crystal & functional & remark & electron barrier [eV] \\
\hline
1L-PbI$_2$ on a TiS$_2$ electrode & ML-r²SCAN+rVV10 with HSE06 band edges & this method failed a lab check & 1.69 \\